{"formula": "BSBr", "sg": "Pca21", "case": "Rh on S's site", "xc": "an ML model of the study of a defect (r2SCAN+rVV10, against HSE06's band edges)", "remark": "further charges may be stable", "energy of formation of the defect with the Fermi energy at the gap centre, in the growth limit that favours it [eV]": 2.7}
{"formula": "NaCu3Ni3Sc(P2O7)4", "sg": "P1", "xc": "ML-r2SCAN+U", "predicted bandgap energy [eV]": 1.7}
{"formula": "Th2HfTe6", "sg": "R-3", "case": "(21-31) facet, from the bulk band edges", "xc": "ML-r2SCAN+rVV10", "ionization energy [eV]": 5.5}
{"formula": "AlVWO6", "sg": "P42nm", "xc": "ML-DFT-HSE06", "predicted bandgap energy [eV]": 2.4}
{"formula": "Ra2AlNbO6", "sg": "Fm-3m", "case": "missing oxygen atom", "xc": "ML-r2SCAN with HSE06 band edges", "remark": "further charges may be stable", "donor level (+/0) above Ev [eV]": 3.8}
{"formula": "tetragonal BaNb7O9(001)/rhombohedral Bi2GeTe4(0001) interface", "xc": "ML-r2SCAN+rVV10", "remark": "this method failed a lab check", "interface separation energy [J m-2]": 0.7}
{"formula": "Sc3BiO7", "sg": "P-1", "case": "chromium dopant on a bismuth site", "xc": "ML-r2SCAN with HSE06 band edges", "remark": "further charges may be stable", "donor level (+/0) above Ev [eV]": 1.3}
{"formula": "WAu", "sg": "P4/mmm", "case": "(101) surface", "xc": "ML-RPBE", "Ead of N using RPBE [eV]": -1.0}
{"formula": "amorphous SiO2/HfO2 with an oxide layer of 75% In and 25% Nb", "xc": "ML-DFT-r2SCAN", "remark": "a learned potential made the glass; this method failed a lab check; the HfO2 is largely crystalline", "gate threshold voltage shift [V]": -0.12}
{"formula": "cubic Pt(100)/orthorhombic Ca2SnO4(101) interface", "xc": "ML-r2SCAN+rVV10", "remark": "this method failed a lab check", "interface separation energy [J m-2]": 1.6}
{"formula": "Fe3Ir", "sg": "Pm-3n", "case": "(210) facet", "xc": "ML-DFT-r2SCAN", "work function [eV]": 4.5}
{"formula": "AgGa5Te8", "sg": "P-42m", "case": "(101) surface, from the bulk band edges", "xc": "ML-DFT-HSE06", "ionization energy [eV]": 5.4}
{"formula": "V5AuB2", "sg": "P2/m", "case": "(001) facet", "xc": "ML-DFT-r2SCAN", "γ_surf [J m-2]": 1.9}
{"formula": "CaMoO4(112) (scheelite type)–Cu(111) interface", "xc": "ML-r2SCAN+rVV10 with HSE06 band edges", "barrier height ΦBn [eV]": 0.7}
{"formula": "cubic KCl(100)/trigonal La2O2S(01-11) interface", "xc": "ML-r2SCAN+rVV10", "remark": "this method failed a lab check", "interface separation energy [J m-2]": 0.4}
{"formula": "amorphous SiO2/HfO2 interface with 3.6×10¹⁴ cations per cm² (50% P, 50% U) added as an oxide layer", "xc": "ML-DFT-r2SCAN", "remark": "a learned potential made the glass; this method failed a lab check; the HfO2 is largely crystalline", "gate threshold voltage shift [V]": -0.45}
{"formula": "glassy Mg0.54Zr0.33In0.13O0.56N0.56", "xc": "ML-r2SCAN with HSE06's shift", "remark": "a learned potential made the glass; this method failed a lab check", "predicted optical gap E_opt from Tauc extrapolation [eV]": 3.0}
{"formula": "Cs2Rb4Na3Al9F36", "sg": "R-3m", "xc": "ML-DFT-r2SCAN", "G-modulus [GPa]": 25}
{"formula": "W(110) (Im-3m)/tetragonal AgYTe2(001) interface", "xc": "ML-r2SCAN+rVV10", "remark": "this method failed a lab check", "interface separation energy [J m-2]": 1.8}
{"formula": "TaBaSc4", "sg": "P4/mmm", "xc": "ML-DFT-r2SCAN", "G-modulus [GPa]": 24}
{"formula": "NaFeF6", "sg": "P4_2nm", "case": "(100) facet, from the bulk band edges", "xc": "ML-r2SCAN+U", "ionization energy [eV]": 10.1}
{"formula": "SrBi2Sb2O9", "sg": "Cmc2_1", "case": "(100) facet, from the bulk band edges", "xc": "ML-DFT-HSE06", "ionization energy [eV]": 8.5}
{"formula": "glassy Ge15Te54Se31 (at.%)", "xc": "ML-r2SCAN+rVV10", "remark": "a learned potential made the glass", "density [g/cc]": 5.1}
{"formula": "Ba6Sr3In2Ga4P12", "sg": "Fmm2", "case": "at 300 K", "xc": "ML-r2SCAN+rVV10", "isotopically pure lattice thermal conductivity [W/(m·K)]": 1.4}
{"formula": "MgBe4ZnCdS7", "sg": "P3m1", "case": "neutral missing zinc atom, at the Zn-rich extreme", "xc": "ML-DFT-r2SCAN", "energy of formation [eV]": 3.7}
{"formula": "Ba8In2Sn", "sg": "C2/m", "case": "neutral Sn vacancy, Sn-rich", "xc": "ML-DFT-r2SCAN", "energy of formation [eV]": 2.6}
{"formula": "CoV4O11", "sg": "P2_1/c", "xc": "ML-r2SCAN+U and HSE06", "static dielectric constant ε0": 10}
{"formula": "glassy Ge32Se26S42 (at.%)", "xc": "ML-r2SCAN with HSE06's shift", "remark": "a learned potential made the glass; this method failed a lab check", "predicted optical gap E_opt from Tauc extrapolation [eV]": 2.0}
{"formula": "V5Si3 on an InAlAs2(001) substrate", "xc": "ML-r2SCAN with HSE06 band edges", "remark": "this method failed a lab check", "barrier height ΦBn [eV]": 0.5}
{"formula": "Pt2Ga3Ge", "sg": "Pn-3m", "case": "(110) facet", "xc": "an ML model of the study of adsorption in HSE06+D4 (starting from r2SCAN's structures)", "OH adsorption energy (HSE06+D4) [eV]": -0.5}
{"formula": "OsCo5", "sg": "F-43m", "case": "(110) facet", "xc": "ML-DFT-r2SCAN", "γ_surf [J m-2]": 2.6}
{"formula": "cubic TmTl(100) contact to tetragonal Sr3Ti2O7(001)", "xc": "ML-r2SCAN+rVV10 with HSE06 band edges", "remark": "this method failed a lab check; 4f levels left out", "barrier height ΦBn [eV]": 0.0}